ML-DFT (r2SCAN) gives amorphous Al46B33Si21 oxynitride with 36% N (remark: a learned potential made the glass) a static dielectric constant of 7.05.
ML-DFT (r2SCAN) gives a (10-11) slab of Zr<sub>5</sub>SiSn<sub>3</sub> in #193 a work function of 3.73 eV.
ML-r2SCAN+rVV10 gives the (100) surface of Al3GaSb4 in P-43m (from the bulk band edges) an ionization potential of 4.88 eV.
ML-r2SCAN+rVV10 predicts that Sb(0001) deposited on Al-terminated Ta<sub>2</sub>AlC(0001) (remark: this method failed a lab check) has a work of separation of 1.04 J/m².
ML-DFT (r2SCAN) gives the Zn<sub>3</sub>Pd–amorphous SiO<sub>2</sub> interface (remark: a learned potential made the glass) a unrelaxed work of separation of 0.17 J/m².
ML-r2SCAN+rVV10 gives FrBrCl<sub>2</sub> in #166 an estimated band gap of 2.73 eV.
an ML model of the study of adsorption in HSE06 (starting from r2SCAN's structures) predicts that a (10-2) slab of RuCo<sub>6</sub>Ga<sub>3</sub> in #11 has an adsorption energy of CO by HSE06 of -2.04 eV.
ML-DFT (r2SCAN) gives Au<sub>2</sub>Cd<sub>3</sub> in #63 an estimated band gap of 0.00 eV.
ML-DFT (r2SCAN) gives a (210) slab of ScIr<sub>2</sub>Mg in #225 a work function of 3.92 eV.
ML-r2SCAN+rVV10 gives amorphous La<sub>2</sub>O<sub>3</sub>/Al<sub>2</sub>O<sub>3</sub>-doped TeO<sub>2</sub> (12.4 mol% La<sub>2</sub>O<sub>3</sub> and 5.3 mol% Al<sub>2</sub>O<sub>3</sub>) (remark: a learned potential made the glass) a formation energy of -1.80 eV/atom.
ML-DFT (r2SCAN) predicts that silver containing dissolved mercury at 850 kelvin has a free energy of segregation to grain boundaries of -0.12 eV.
ML-r2SCAN+rVV10 with HSE06 band edges predicts that P-1 In<sub>4</sub>Sn<sub>3</sub>O<sub>12</sub>(01-1) with a Fdd2 Sr<sub>3</sub>P<sub>4</sub>(110) overlayer has a valence offset (film less substrate) of 2.96 eV.
ML-DFT (r2SCAN) gives Ir<sub>4</sub>CuAl<sub>5</sub> in #123 a shear modulus of 118 GPa.
ML-DFT (r2SCAN) predicts that HoIr<sub>4</sub>B in #191 has a plasma frequency of 3.79 eV.
ML-r2SCAN+rVV10 gives a (010) slab of Cu<sub>2</sub>CaTe<sub>3</sub> in #9 a work function of 4.98 eV.
ML-HSE06+SOC predicts that Hg0.6875Cd0.3125Se/AlAs0.25Sb0.75 on In0.875Al0.125As(001) (remark: this method failed a lab check) has an electron barrier from the first layer into the second of 1.60 eV.
ML-DFT (r2SCAN) gives La4Y15Co3Rh9 in C2/m an energy of formation of -0.53 eV per atom.
ML-DFT (r2SCAN) gives Pd<sub>2</sub>Si in contact with diamond(001) an interface energy of 4.61 J/m².
ML-HSE06+SOC predicts that the CdSe/In<sub>x</sub>Al<sub>1−x</sub>Sb (x = 0.125) heterojunction, strained to Al<sub>0.75</sub>Ga<sub>0.25</sub>Sb (001) (remark: this method failed a lab check) has an electron barrier from the first layer into the second of 1.30 eV.
ML-r2SCAN+U and HSE06 predicts that Li<sub>4</sub>NiSi<sub>2</sub>O<sub>7</sub> in #9 has a static permittivity of 6.07.
ML-r2SCAN with HSE06 band edges predicts that Nb3Sb on GaN(10-10) (remark: this method failed a lab check) has an electron barrier of 0.86 eV.
ML-DFT (r2SCAN) gives Sc<sub>14</sub>CdSe<sub>14</sub>O<sub>8</sub> in #72 (calculated at 300 K) an isotopically pure lattice thermal conductivity of 2.26 W/(m K).
ML-DFT (r2SCAN) gives a (11-20) slab of K<sub>3</sub>ErMg<sub>2</sub>Cu<sub>2</sub>F<sub>14</sub> in #146 (remark: 4f levels left out) an ionization potential of 6.85 eV.
ML-r2SCAN+rVV10 gives a (110) slab of K<sub>8</sub>SnSb<sub>4</sub> in #227 a surface energy of 0.32 J/m².
ML-hybrid DFT (HSE06) gives K2Mg(CO3)2 in R-3m an electronic permittivity of 2.40.
ML-r2SCAN+rVV10 predicts that a (111) slab of Sr<sub>3</sub>PtBO<sub>2</sub>N in #129 has a work function of 2.18 eV.
ML-DFT (r2SCAN) gives the (101) surface of K4Ca5I6Cl12 in P-1 a surface energy of 0.15 J/m².
ML-DFT (r2SCAN) predicts that a (100) slab of SrMo<sub>2</sub>O<sub>7</sub> in #205 (from the bulk band edges) has an ionization potential of 8.80 eV.
an ML model of a dielectric-dependent hybrid+SOC predicts that the β-(In<sub>x</sub>Ga<sub>1−x</sub>)<sub>2</sub>O<sub>3</sub> (x = 0.25)/β-(Al<sub>x</sub>Ga<sub>1−x</sub>)<sub>2</sub>O<sub>3</sub> (x = 0.375) heterojunction, strained to β-Ga<sub>2</sub>O<sub>3</sub> (001) (remark: this method failed a lab check) has an electron barrier from the first layer into the second of 0.96 eV.
ML-DFT (r2SCAN) gives a (2-1-16) slab of Ca<sub>3</sub>IrO<sub>6</sub> in #148 an ionization potential of 4.27 eV.
ML-r2SCAN+D4 gives Yb<sub>12</sub>Te<sub>9</sub>Mo<sub>9</sub>I<sub>3</sub>Cl<sub>26</sub> in #148 a bulk modulus of 26.1 GPa.
ML-r2SCAN+rVV10 predicts that a-Ge<sub>23</sub>Sb<sub>20</sub>Te<sub>57</sub> (remark: a learned potential made the glass) has a formation energy of 0.04 eV/atom.